Surrogate-model predictions

P-3m1 SnS2(0001) on R-3m CsICl2(01-12) by ML-estimated r2SCAN+rVV10 => ideal work of separation (W_sep) 0.15 J/m²
I4/m Nb5Se4 (110)/Pnnm CaCl2 (010) stack by ML-estimated r2SCAN+rVV10 (remark: this method failed a lab check: work of separation) => ideal work of separation (W_sep) 0.36 J/m²
Fm-3m Au (110)/P-4m2 AlGaAs2 (001) [zincblende (100)] stack by ML-estimated r2SCAN+rVV10 (remark: this method failed a lab check: work of separation) => ideal work of separation (W_sep) 1.5 J/m²
Im-3m V(100) on P41212 Ti5Si4(101) by ML-estimated r2SCAN+rVV10 => ideal work of separation (W_sep) 4.24 J/m²
Fm-3m YP (100)/Pm-3m KNiF3 (100) stack by ML-estimated r2SCAN+rVV10 (remark: this method failed a lab check: work of separation) => ideal work of separation (W_sep) 1.04 J/m²
Fm-3m NaF (100)/R-3m BaGeF6 (10-10) stack by ML-estimated r2SCAN+rVV10 => ideal work of separation (W_sep) 0.31 J/m²
R-3m Ba3P2O8 (0001)/R-3 NaBiO3 (0001) stack by ML-estimated r2SCAN+rVV10 => ideal work of separation (W_sep) 1.04 J/m²
F-43m HoAuSn(110) on P213 RuGe(110) by ML-estimated r2SCAN+rVV10 => ideal work of separation (W_sep) 2.88 J/m²
Im-3m W (100)/I4/mmm MoSi2 (101) stack by ML-estimated r2SCAN+rVV10 => ideal work of separation (W_sep) 4.8 J/m²
P6_3/mmc Ru2B3 (10-11)/Fm-3m Cu (111) stack by ML-estimated r2SCAN+rVV10 => ideal work of separation (W_sep) 3.68 J/m²
Pnma SrNbO3 (010)/P6_3/mmc BaAgP (10-10) stack by ML-estimated r2SCAN+rVV10 (remark: this method failed a lab check: work of separation) => ideal work of separation (W_sep) 0.74 J/m²
P4/nmm ZrS (001)/I4/m Ta4N5 (001) stack by ML-estimated r2SCAN+rVV10 => ideal work of separation (W_sep) 1.21 J/m²
P4/mmm TiAl(101) on P-3m1 HfTe2(0001) by ML-estimated r2SCAN+rVV10 => ideal work of separation (W_sep) 0.88 J/m²
P-6m2 WC (10-11)/P6_3/mcm Sc5Si3 (10-10) stack by ML-estimated r2SCAN+rVV10 => ideal work of separation (W_sep) 4.21 J/m²
Pm-3n V3Sb (110)/R3m GeTe (11-20) stack by ML-estimated r2SCAN+rVV10 (remark: this method failed a lab check: work of separation) => ideal work of separation (W_sep) 3.66 J/m²
P63/mmc Hf(10-10) on Fm-3m LaSb(100) by ML-estimated r2SCAN+rVV10 => ideal work of separation (W_sep) 2 J/m²
Fm-3m Rh2P(110) on R3m BaTiO3(11-20) by ML-estimated r2SCAN+rVV10 (remark: this method failed a lab check: work of separation) => ideal work of separation (W_sep) 1.22 J/m²
Ibam Ti6Ge5 (010)/C2/m Ni3Sn4 (100) stack by ML-estimated r2SCAN+rVV10 => ideal work of separation (W_sep) 2.59 J/m²
AgMg (110) deposited on Ti-ended tetragonal perovskite-structured PbTiO3 (100) by ML-estimated r2SCAN+rVV10 (remark: this method failed a lab check: a work of adhesion's change between two substrates) => separation work 1.31 J/m²
La (001) deposited on lithiophosphate-structured Li3PO4 (110) by ML-estimated r2SCAN+rVV10 (remark: this method failed a lab check: a work of adhesion's change between two substrates) => separation work 0.52 J/m²
Pm-3m ThRh3 (100)/Fm-3m Au (111) stack by ML-estimated r2SCAN+rVV10 => ideal work of separation (W_sep) 3.16 J/m²
P-6m2 ZrTe (10-11)/Fm-3m Li2Se (110) stack by ML-estimated r2SCAN+rVV10 (remark: this method failed a lab check: work of separation) => ideal work of separation (W_sep) 0.81 J/m²
F-43m TiPtGe (110)/Pm-3m K3OI (110) stack by ML-estimated r2SCAN+rVV10 => ideal work of separation (W_sep) 1.32 J/m²
Fd-3m LiGa(110) on Fm-3m CaF2(110) by ML-estimated r2SCAN+rVV10 (remark: this method failed a lab check: work of separation) => ideal work of separation (W_sep) 0.77 J/m²
Cmce P (010)/Imma Ca3GeO (121) stack by ML-estimated r2SCAN+rVV10 => ideal work of separation (W_sep) 1.07 J/m²
I4/mcm W2B(001) on Pm-3m TbMg(100) by ML-estimated r2SCAN+rVV10 => ideal work of separation (W_sep) 4.13 J/m²
Fdd2 PtF4 (010)/Pn-3m SiC2N4 (111) stack by ML-estimated r2SCAN+rVV10 => ideal work of separation (W_sep) 0.98 J/m²
P63/mmc MnSb(10-10) on Pm-3m BaSnO3(100) by ML-estimated r2SCAN+rVV10 (remark: this method failed a lab check: work of separation) => ideal work of separation (W_sep) 1.1 J/m²
P6_3/mmc LiNbO2 (0001)/R-3m BaTiF6 (01-12) stack by ML-estimated r2SCAN+rVV10 => ideal work of separation (W_sep) 0.71 J/m²
P63/mmc AuSn(10-10) on Pm-3m LaMg(100) by ML-estimated r2SCAN+rVV10 => ideal work of separation (W_sep) 2.48 J/m²
Mg (0001) deposited on V-ended A15-structured V3Si (111) by ML-estimated r2SCAN+rVV10 (remark: this method has passed no lab check, and failed one on pairs that react) => separation work 2.3 J/m²
Pnma PbBr2(001) on Pn-3m SiC2N4(111) by ML-estimated r2SCAN+rVV10 => ideal work of separation (W_sep) 0.69 J/m²